| compound | space group | method | remark | predicted energy band gap [eV] |
|---|---|---|---|---|
| Ca₃SrTi₈F₄₀ | Cm, monoclinic | ML-PBE0 | - | 7.35 |
| antiperovskite Na₃HTe | - | ML-HSE | - | 3.62 |
| Y₈S₃O₉ | P-1, triclinic | ML-HSE | - | 4.03 |
| Fe₄Rh₂Ni₂Pt | C2/m, monoclinic | ML-HSE | - | 0.00 |
| SrPuNp2O8 | I-4m2 | ML-HSE | - | 2.23 |
| GaO₂ | P2₁/m, monoclinic | ML-HSE | - | 3.79 |
| Nd₂ZnPtO₆ | P2₁/c, monoclinic | ML-HSE | 4f levels left out | 3.41 |
| silver gallium oxide | P-31m, trigonal | ML-DD-r2SCANH with spin-orbit coupling | - | 2.44 |
| CoC₆S | P1, triclinic | ML-HSE | - | 0.04 |
| Ag₂₄SeO₇F₈ | R3, rhombohedral | ML-evGW0 | - | 1.05 |
| Tb₂UO₆ | Immm, orthorhombic | ML-HSE | 4f levels left out | 3.02 |
| Gd₂Nb₃Ga₃SiNi₉ | P6₃/mmc, hexagonal | ML-HSE | - | 0.00 |
| MgPdV₄O₁₀ | Amm2, orthorhombic | ML-HSE | - | 2.31 |
| Rb₂PuBr₄F₂ | C2/m, monoclinic | ML-HSE | - | 2.37 |
| Ca5Ti4O13 | Cmc21 | ML-HSE | - | 3.92 |
| thorium oxysulfide | P4/nmm, tetragonal | ML-DD-r2SCANH with spin-orbit coupling | - | 2.26 |
| AlIn₂MoO₈ | C2/c, monoclinic | ML-HSE | - | 1.55 |
| LaCuF | C2/m | ML-HSE | - | 0.00 |
| Cd₁₅H₂₀C₄N₂O₆ | P-1, triclinic | ML-HSE | - | 1.45 |
| Sr₈Gd₁₅AuO₃₂ | Cm, monoclinic | ML-HSE | - | 2.76 |
| PtSbAs | Pmn21 | ML-HSE | - | 0.00 |
| In₆MoO₁₂ | R-3, rhombohedral | ML-DD-RSH-CAM with spin-orbit coupling | - | 4.36 |
| AlNbO₃ | P-1, triclinic | ML-HSE | - | 1.20 |
| Li₂S₂O₆·2H₂O | Pnma, orthorhombic | ML-HSE | - | 7.64 |